Estimates from a network trained on simulations for possibly hypothetical materials:

BiOF (bismuth oxyfluoride) (R3, No. 146)
functional: ML-r²SCAN
low-frequency dielectric constant: 26.9

Zn2Fe3NbO8 (P31c, No. 159)
functional: ML-r²SCAN+U and HSE06
low-frequency dielectric constant: 19.6

LiGaB2O5 (C2/c, No. 15)
functional: ML-r²SCAN
low-frequency dielectric constant: 5.75

Li3PaO4 (Pmn2_1, No. 31)
functional: ML-r²SCAN
low-frequency dielectric constant: 10.9

SnBrCl (Pnma, No. 62)
functional: ML-r²SCAN and r²SCAN+rVV10
low-frequency dielectric constant: 41.0

Sr4InSbO8 (Cmmm, No. 65)
functional: ML-r²SCAN
low-frequency dielectric constant: 19.9

Mg2Ca3O5 (I-4m2, No. 119)
functional: ML-r²SCAN and r²SCAN+rVV10
low-frequency dielectric constant: 15.7

BaZr3O4N2 (Cm)
functional: ML-r²SCAN
low-frequency dielectric constant: 25.8

CsGdMnSe3 (Cmcm, No. 63)
functional: ML-r²SCAN+rVV10 and HSE06
low-frequency dielectric constant: 9.7

CuScSnTeSe2 (Cmcm, No. 63)
functional: ML-r²SCAN
low-frequency dielectric constant: 75

LuCuO3 (Pbcm, No. 57)
functional: ML-r²SCAN+U, with HSE06's ε∞
low-frequency dielectric constant: 13.2

Li5Fe3Ti2O10 (P1, No. 1)
functional: ML-r²SCAN
low-frequency dielectric constant: 27.0

Sc2MnSe4 (Fd-3m)
functional: ML-r²SCAN+rVV10 and PBEsol+U
low-frequency dielectric constant: 16.2

HfTeO4 (C2/c, No. 15)
functional: ML-r²SCAN
low-frequency dielectric constant: 29.8

SeO3 (P1)
functional: ML-r²SCAN
low-frequency dielectric constant: 6.25

SrLaScB2O7 (P-1, No. 2)
functional: ML-HSE
low-frequency dielectric constant: 15.4

BaCa2Ta2Cl2O7 (Imm2, No. 44)
functional: ML-r²SCANh
low-frequency dielectric constant: 28.5

MnVSiO4 (Imma, No. 74)
functional: ML-r²SCAN+U and HSE06
low-frequency dielectric constant: 9.7

Ba2HfMoO6 (I4/mmm, No. 139)
functional: ML-r²SCAN+U and HSE06
low-frequency dielectric constant: 28.8

AlIn3Ga2Sb6Se12 (Pc, No. 7)
functional: ML-r²SCAN
low-frequency dielectric constant: 21.0

CuPtPS2 (Cmc2_1, No. 36)
functional: ML-r²SCAN
low-frequency dielectric constant: 18.8

Ge3W2O12 (Pbcn, No. 60)
functional: ML-r²SCANh
low-frequency dielectric constant: 11.4

ordered RbNa0.75Li0.25SO4 (P4/nmm, No. 129)
functional: ML-r²SCAN
low-frequency dielectric constant: 6.6

FeMoO3 (Pba2, No. 32)
functional: ML-r²SCAN+U and HSE06
low-frequency dielectric constant: 18.7

Ba4Lu6O13 (Iba2, No. 45)
functional: ML-r²SCAN
low-frequency dielectric constant: 18.6

AgInTeSe (Cc, No. 9)
functional: ML-r²SCAN and r²SCAN+rVV10
low-frequency dielectric constant: 11.9

Co2(SeO3)F2 (R3, No. 146)
functional: ML-r²SCAN+U and HSE06
low-frequency dielectric constant: 7.1

CsCuSe2 (Cmcm)
functional: ML-r²SCAN and r²SCAN+rVV10
low-frequency dielectric constant: 8.3

Tm10Zr4Al7P5O46 (P-1, No. 2)
functional: ML-r²SCAN
low-frequency dielectric constant: 14.6

AlTaO4 (aluminum tantalate) (I4_1/a, No. 88)
functional: ML-r²SCANh
low-frequency dielectric constant: 22.6

ordered Ba0.75Sr0.25Mn2Sb2 (P-3m1, No. 164)
functional: ML-r²SCAN+rVV10 and HSE06
low-frequency dielectric constant: 14.6

In2GaGe5Mo2O18 (P1, No. 1)
functional: ML-r²SCAN+U and HSE06
low-frequency dielectric constant: 10.9